ML estimates for known or invented materials (not simulated directly).

We ran ML-r²SCAN+rVV10 on Ta2Ni (110) on a SnSe2 (0001) substrate (remark: this method failed a lab check) and found that its work of separation W_sep is 3.79 J/m^2.
When the InP–Cd0.1875Mg0.8125Se0.9375Te0.0625 heterointerface (substrate: ZnTe(001)) is calculated with ML-HSE06 with spin–orbit coupling (remark: this method failed a lab check), the ΔEv (InP relative to Cd0.1875Mg0.8125Se0.9375Te0.0625) is 0.95 eV.